Values estimated by a neural network (not simulated directly).

With ML-r2SCAN+rVV10, we obtain for ordered Y3CSe0.5S1.5 in C2/m a predicted band gap of 0.0 eV.
Calculations on Zn3Ga3CoCuNi2Rh2 in C2/m with ML-r2SCAN meta-GGA yield a predicted band gap of 0.0 eV.
Calculations on BaZnSnSe4 in P4/nbm with ML-r2SCAN+rVV10 yield a predicted band gap of 1.8 eV.
With ML-vdW-DF-cx, we obtain for rhodium diselenide (RhSe2) in P-3m1 a predicted band gap of 0.0 eV.
Calculations on Au9CoNa2Si5 in C2 with ML-r2SCAN meta-GGA yield a predicted band gap of 0.0 eV.
Calculations on Ba2P2Se5 in Cc with ML-r2SCAN+rVV10 yield a predicted band gap of 1.6 eV.
With ML-r2SCAN meta-GGA, we obtain for Au2La6CO in P2_1/c a predicted band gap of 0.0 eV.
Calculations on MnCu2Sb4Pd3 in Cmmm with ML-r2SCAN meta-GGA yield a predicted band gap of 0.0 eV.